Q: What does ML-r²SCAN+rVV10 with HSE06 band edges give for Pt on Te's site in Ag2ZnSnTe3S in Cm (remark: further charges may be stable)?
A: The (0/−1) charge transition level above the VBM is 0.4 eV.

Q: What does ML-DFT-r2SCAN give for amorphous TiO₂-doped ZnO (13 mol% TiO₂) (remark: a learned potential made the glass)?
A: The dielectric constant κ (static) is 14.

Q: What does ML-r²SCAN+U give for Ti₃SiO₆ in Pmna, #53?
A: The ΔH_f is -3.0 eV atom⁻¹.

Q: What does ML-RPBE give for Pu₃Co (010) in P1̄, #2?
A: The RPBE adsorption energy of H is -0.6 eV.

Q: What does ML-HSE06 + SOC give for the junction between InₓAl₁₋ₓAs (x = 0.0625) and Si₁₋ₓGeₓ (x = 0.09375), pseudomorphic on Si(001) (remark: this method failed a lab check)?
A: The valence-band edge of In₀.₀₆₂₅Al₀.₉₃₇₅As above that of Si₀.₉₀₆₂₅Ge₀.₀₉₃₇₅ is -0.1 eV.

Q: What does ML-r²SCAN+rVV10 give for V₃Zn₅Sb₅Mo₂ in I4/mmm, #139?
A: The ΔH_f is -0.1 eV atom⁻¹.

Q: What does ML-DFT-r2SCAN give for a film of Al₃Si on SiO₂ (remark: a learned potential made the glass)?
A: The unrelaxed work of separation is 1.0 J/m^2.

Task: estimate the ML-r²SCAN with HSE06 band edges result for a Se-site vacancy in Ga₂Se₃ in P1, #1 (remark: further charges may be stable).
Answer: (+1/0) charge transition level above the VBM 0.4 eV

Q: What does ML-DFT-r2SCAN give for SrAg₂Ge₄ in C2/m, #12?
A: The ΔH_f is -0.1 eV atom⁻¹.

Task: estimate the ML-r²SCAN+rVV10 result for rhombohedral InF₃(011̄2)/cubic Li₂Te(110) (remark: this method failed a lab check).
Answer: work of separation (WoS) 1.2 J/m^2

Q: What does ML-HSE06 + SOC give for the junction between AlₓGa₁₋ₓAs (x = 0.125) and InₓGa₁₋ₓAs (x = 0.3125), pseudomorphic on GaAs(110) (remark: this method failed a lab check)?
A: The conduction-band edge of In₀.₃₁₂₅Ga₀.₆₈₇₅As above that of Al₀.₁₂₅Ga₀.₈₇₅As is -0.3 eV.

Task: estimate the ML-DFT-r2SCAN result for Sr₈Al₁₀O₅(BO₃)₁₂ (010) in P1̄, #2 (from the bulk band edges).
Answer: ionization potential 6.0 eV

Q: What does ML-DFT-r2SCAN give for SrZnGa₂S₅ in C2/m, #12?
A: The estimated bandgap is 2.4 eV.

Q: What does ML-DFT-r2SCAN give for Tl₂VAm₃O₁₂ in R3̄m, #166?
A: The electron band mass is 4 mₑ.

Task: estimate the ML-r²SCAN+rVV10 result for amorphous Te₈₃Ge₁₃In₄ (remark: a learned potential made the glass).
Answer: elastic modulus (E) 20 GPa

Task: estimate the ML-r²SCAN+U and HSE06 result for BaTb2MgO5 in Immm.
Answer: electronic part of the relative permittivity (ε_el) 3.8